Calculated results with some random noise added

Formula, Symmetry, Case, Theory, Remark, Result
diamond cubic Si, Fd-3m, N atom at an interstitial site, approximate HSE06, -, ε(0/-1) − E_V 0.61 eV
wurtzite BeO, -, one F atom in place of a host O atom with substitutional F on the O site as its nearest neighbour, approximate HSE06, -, 0/-2 charge-state transition energy above the VBM 7.94 eV
monoclinic ZrO2, P21/c, La on Zr's site next to a vacancy of O, approximate HSE06, -, transition level above valence band (+2/+1) 0.06 eV
alpha-Al2O3, R-3c, C replacing an O atom next to a Ge_Al substitution, approximate HSE06, C_O–Ge_Al(+7) can rearrange into a lower defect; C_O–Ge_Al(+7) is lower with its parts further apart; C_O–Ge_Al(+7) may not be converged; C_O–Ge_Al(+5) may not be converged; the host may rearrange around C_O–Ge_Al(+7), +7/+5 charge-state transition energy above the VBM 0.29 eV
HfSiO4, I41/amd, fluorine substituting for oxygen paired with phosphorus at a silicon site, approximate HSE06, some electrons of F_O–P_Si(-6) may be the host's own; F_O–P_Si(-6) may not be converged; the host may rearrange around F_O–P_Si(-6), transition level for -4/-6 relative to the VBM 7.07 eV
β-Ga2O3, C2/m, 1NN complex of Si at a site normally held by Ga with an extra O atom between lattice sites, approximate HSE06, -, "+1/-1 level, VBM-referenced 2.86 eV"
BN, F-43m, Be_B-C_B pair, approximate HSE06, -, position of the 0/-2 level above the VBM 5.53 eV
polar orthorhombic HfO2, Pca21, single Hf vacancy and a vacancy left by a missing O atom on neighbouring sites, approximate HSE06, -, transition level for -2/-3 relative to the VBM 5.28 eV
wurtzite GaN, -, Fe_Ga-Sn_Ga complex, approximate HSE06, -, transition level above valence band (+1/0) 1.91 eV
4H-SiC, -, N_C-V_C pair, approximate HSE06, -, transition level for +3/+2 relative to the VBM 1.16 eV
periclase (MgO), -, N_O substitutional defect and the O monovacancy side by side, approximate HSE06, N_O–v_O(+5) may not be converged, transition level above valence band (+5/+2) 0.46 eV
zinc-blende GaAs, -, Se substituting for As beside a S_As substitution, approximate HSE06, the host may rearrange around S_As–Se_As(0), transition level above valence band (+2/0) 1.07 eV
wurtzite ZnO, P63mc, silver atom occupying a zinc site next to sodium on the zinc site, approximate HSE06, -, "0/-1 level, VBM-referenced 0.51 eV"
α-quartz SiO2, -, nearest-neighbour configuration of one S atom in place of a host O atom and O at an interstitial site, approximate HSE06, -, 0/-2 thermodynamic level (from VBM) 5.01 eV
bulk 2H-MoS2, -, nearest-neighbour configuration of the S vacancy and the S monovacancy, approximate HSE06, v_S–v_S(-3) has its parts in two layers, -1/-3 level relative to the VBM 1.27 eV
wurtzite AlN, -, B_Al substitution, approximate HSE06, -, +1/0 level relative to the VBM 0.53 eV